Estimated by a model fitted to DFT

1. wurtzite GaN, Fe_Ga substitution paired with hafnium in place of one gallium atom: estimated HSE06 (remark: shallow levels aren't counted) transition level for +1/0 relative to the VBM 2.14 eV
2. InGaZnO4 in P2/m, Al_In-F_i pair, an ordered alloy: surrogate HSE06 (remark: shallow levels aren't counted) transition level for 0/-1 relative to the VBM 1.16 eV
3. C-type Y2O3, N on O's site next to interstitial F: surrogate HSE06 (remark: shallow levels aren't counted) +2/+1 thermodynamic level (from VBM) 1.83 eV
4. HfZrO4 in Pc, 1NN complex of Ta substituting for Zr with Sc at a site normally held by Hf, an ordered alloy: surrogate HSE06 (remark: shallow levels aren't counted) depth of the -1/-2 level below the CBM 0.3 eV
5. ZnTe, Mn atom at an interstitial site carrying total charge 0, zinc-blende: ML-r2SCAN kinetic barrier to long-range diffusion 0.42 eV
6. bcc Mo, B_Mo bound to a nearest-neighbour Mo vacancy: ML-predicted r2SCAN kinetic barrier to long-range diffusion 1.46 eV
7. argutite (GeO2), nearest-neighbor pair of a copper atom at an interstitial site and titanium substituting for germanium: ML-HSE06 binding energy (positive if they attract) (Ti_Ge(0) + Cu_i(+1) → Ti_Ge–Cu_i(+1)) 0.22 eV
8. 2H-WS2 in P63/mmc, nearest-neighbor pair of an extra, interstitial Be atom and O in place of one S atom: ML-predicted HSE06 (remark: shallow levels aren't counted) transition level above valence band (+1/0) 1.12 eV
9. LaAlO3 in R-3c, interstitial Si diffusion, rhombohedral, charge +2: ML-r2SCAN migration barrier 1.64 eV
10. zinc-blende GaAs, S_As-C_i complex: ML-predicted HSE06 (remark: shallow levels aren't counted) 0/-1 level relative to the VBM 1.17 eV
11. SiGe, ordered as zinc blende (the real alloy is random), Ge vacancy next to interstitial Ni: ML-predicted HSE06 neutral-state association energy 1.54 eV
12. Ga2O3, Sc interstitial in charge state +3, β-phase: ML-predicted r2SCAN hopping barrier for long-range diffusion 0.89 eV
13. wurtzite AlN in P63mc, Cl occupying one N site in the first coordination shell of the Mn_Al substitutional defect: ML-predicted HSE06 (remark: shallow levels aren't counted) position of the +3/+2 level above the VBM 0.03 eV
14. zinc-blende ZnS in F-43m, Li on Zn's site next to Ta on Zn's site: ML-estimated HSE06 association energy for Li_Zn(-1) + Ta_Zn(0) → Li_Zn–Ta_Zn(-1) 0.12 eV
15. CaF2 in Fm-3m, nearest-neighbor pair of substitutional Y on the Ca sublattice and substitutional Sn on the Ca sublattice: surrogate HSE06 binding energy (positive if they attract) (Sn_Ca(+2) + Y_Ca(+1) → Sn_Ca–Y_Ca(+3)) -0.56 eV
16. θ-Al2O3, Ga on Al's site next to Sr on Al's site: surrogate HSE06 (remark: shallow levels aren't counted) transition level below conduction band (+2/+1) 6.46 eV